Surrogate-model predictions

compound & theory & remark & W$_{sep}$ [J m⁻²] \\
\hline
V(110) deposited on anti-CdI2-type Nb$_2$C(0001) & surrogate r²SCAN+rVV10 & this method has passed no lab check, and failed one on pairs that react & 5.2 \\
I41/a BaMoO4(101) on C2/m Zn2V2O7(110) & surrogate r²SCAN+rVV10 & - & 0.63 \\
orthorhombic CoB(001) on a cubic HfB$_{12}$(111) substrate & surrogate r²SCAN+rVV10 & - & 5.43 \\
Pm-3m TiTc(100) on Fdd2 PdF4(010) & surrogate r²SCAN+rVV10 & this method failed a lab check: work of separation & 7.13 \\
P6/mmm TiB2(0001) on I4/mmm Pt2Si(112) & surrogate r²SCAN+rVV10 & - & 4.77 \\
C2/m NbSb2(001) on Pnma GdAlO3(100) & surrogate r²SCAN+rVV10 & this method failed a lab check: work of separation & 1.86 \\
orthorhombic Cu$_3$Al(100) on a monoclinic TiS$_3$(001) substrate & surrogate r²SCAN+rVV10 & this method failed a lab check: work of separation & 0.83 \\
orthorhombic Pt$_2$Ge$_3$(100) on a hexagonal LaSeF(10$\bar{1}$0) substrate & surrogate r²SCAN+rVV10 & this method failed a lab check: work of separation & 0.73 \\